Rough figures, taken from calculations and perturbed at random

cuprite Cu2O, diffusing Mn interstitials with charge +1, unpaired electrons: 4 / approximate r2SCAN (remark: In r2SCAN a form with the displaced host atom further from the guest, or the host further rearranged, lies up to 0.3 eV below the lowest compact form) / migration enthalpy (in all three dimensions) 0.55 eV
ZrN, W_Zr–V_Zr pair, rock-salt / approximate r2SCAN (remark: The lowest form has the vacancy as far from the guest as the definition allows, so they may repel, and be kept together only by the definition) / migration enthalpy (in all three dimensions) 3.95 eV
SnO2 (P42/mnm), interstitial gold diffusion, rutile, charge +3 / approximate r2SCAN / long-range migration barrier (along [0 0 1]) 0.77 eV
SiGe (F-43m), diffusing Be interstitials in charge state +2, ordered zinc-blende / approximate r2SCAN / kinetic barrier to long-range diffusion (in all three dimensions) 0.42 eV
GeO2, diffusing Be interstitials in the +2 charge state, rutile / approximate r2SCAN / migration barrier (along [0 0 1]) 0.55 eV
SiC, S substituting Si and migrating via a Si vacancy with charge +1, 3C, unpaired electrons: 1 / approximate HSE06 / hopping barrier for long-range diffusion (in all three dimensions) 6.3 eV
anatase TiO2, -4 state of Ge_Ti + V_Ti complex / approximate HSE06 (remark: The r2SCAN search in 96 sites also met a path whose top is at only about 2.0 eV) / hopping barrier for long-range diffusion (within the (1 0 -1) plane) 2.47 eV
ZrO2 (P21/c), Ge_int in charge state +4, monoclinic / approximate r2SCAN / migration barrier (within the (1 0 0) plane) 2.5 eV
C (Fd-3m), Se on the C site paired with a C vacancy in the 0 charge state, diamond-cubic / approximate r2SCAN (remark: r2SCAN's barrier changed by +0.40 eV from the smaller supercell to the larger, so it may not be converged in the cell's size; The program warned of excitonic_instability at the lowest form or on the highest hop, so an electronic state may not be the lowest; At the highest saddle the closed shell isn't the lowest electronic state) / diffusion barrier (in all three dimensions) 8.53 eV
MoS2 (P63/mmc), interstitial O diffusion, bulk 2H, charge 0 / approximate r2SCAN / energy barrier for diffusion (excluding formation) (within the (0 0 1) plane) 1.43 eV
bulk hexagonal BN, interstitial W atom with charge +2, unpaired electrons: 2 / approximate r2SCAN / migration energy (within the (0 0 1) plane) 1.82 eV
HfSiO4, mobile interstitial As in charge state +3, zircon-type / approximate r2SCAN / kinetic barrier to long-range diffusion (in all three dimensions) 1.71 eV
rock-salt TaC, Ni_Ta bound to a nearest-neighbour Ta vacancy / approximate r2SCAN / hopping barrier for long-range diffusion (in all three dimensions) 3.45 eV
Ga2O3 (C2/m), Ti in interstitial configuration in charge state +2, β-phase / approximate r2SCAN (remark: In r2SCAN a form with the displaced host atom further from the guest, or the host further rearranged, lies up to 0.2 eV below the lowest compact form; In r2SCAN, at the highest saddle, a mostly filled level lies 0.21 eV above the host's conduction edge, so with that method's gap the defect may not hold this charge there; The program warned of excitonic_instability at the lowest form or on the highest hop, so an electronic state may not be the lowest; At the highest saddle the closed shell isn't the lowest electronic state) / migration barrier (along [0 0 1]) 0.92 eV
MgO (Fm-3m), interstitial S in the +2 charge state, rock-salt / approximate HSE06 / activation energy for migration (within the (1 1 1) plane) 0.95 eV
Ge, W_int with charge 0, diamond-cubic / approximate r2SCAN (remark: At the highest saddle the closed shell isn't the lowest electronic state; If the spin changes on the way, to 2 unpaired electrons, the barrier in r2SCAN in the smaller cell could be as low as 0.76 eV; If the spin changes on the way, to 4 unpaired electrons, the barrier in r2SCAN in the smaller cell could be as low as 0.84 eV) / rate-limiting migration barrier (in all three dimensions) 1.29 eV
GaP, Br(i) carrying total charge +1, zinc-blende / approximate HSE06 / migration barrier (in all three dimensions) 1.39 eV
GaAs, substitutional B on the Ga sublattice diffusing with a Ga vacancy in charge state -3, zinc-blende / approximate HSE06 / migration energy (in all three dimensions) 2.85 eV
Y2O3 (Ia-3), +2 state of substitutional S on the O sublattice diffusing with a O vacancy, bixbyite / approximate r2SCAN / long-range migration barrier (in all three dimensions) 3.05 eV